## bilayer NbSeS
ML-r²SCAN+rVV10 results
remark: this method failed a lab check
separation energy per unit area: 0.37 J m⁻²

## two-layer CrPS3 slab
ML-r²SCAN+rVV10 results
remark: this method failed a lab check
separation energy per unit area: 0.27 J m⁻²

## two-layer VCl2 slab
ML-r²SCAN+rVV10 results
remark: this method failed a lab check
separation energy per unit area: 0.20 J m⁻²

## two-layer ZrGeP slab
ML-r²SCAN+rVV10 results
remark: this method failed a lab check
separation energy per unit area: 0.44 J m⁻²

## bilayer CaAlCl4
ML-r²SCAN+rVV10 results
remark: this method failed a lab check
separation energy per unit area: 0.16 J m⁻²

## two-layer TaPd2Te2 slab
ML-r²SCAN+rVV10 results
remark: this method failed a lab check
separation energy per unit area: 0.37 J m⁻²

## two-layer GePTe slab
ML-r²SCAN+rVV10 results
remark: this method failed a lab check
separation energy per unit area: 0.29 J m⁻²

## two-layer RhBr3 slab
ML-r²SCAN+rVV10 results
remark: this method failed a lab check
separation energy per unit area: 0.23 J m⁻²

## bilayer NbCuP2Te6
ML-r²SCAN+rVV10 results
remark: this method failed a lab check
separation energy per unit area: 0.31 J m⁻²

## bilayer Ta2RbTe4
ML-r²SCAN+rVV10 results
remark: this method failed a lab check
separation energy per unit area: 0.36 J m⁻²

## bilayer FeGa2Te4
ML-r²SCAN+rVV10 results
remark: this method failed a lab check
separation energy per unit area: 0.26 J m⁻²

## bilayer Pt2Se
ML-r²SCAN+rVV10 results
remark: this method failed a lab check
separation energy per unit area: 0.55 J m⁻²

## two-layer BiIrTe3 slab
ML-r²SCAN+rVV10 results
remark: this method failed a lab check
separation energy per unit area: 0.41 J m⁻²

## two-layer NbRhTe4 slab
ML-r²SCAN+rVV10 results
remark: this method failed a lab check
separation energy per unit area: 0.37 J m⁻²

## two-layer GaPbTe slab
ML-r²SCAN+rVV10 results
remark: this method failed a lab check
separation energy per unit area: 0.26 J m⁻²

## bilayer CdI2O6
ML-r²SCAN+rVV10 results
remark: this method failed a lab check
separation energy per unit area: 0.79 J m⁻²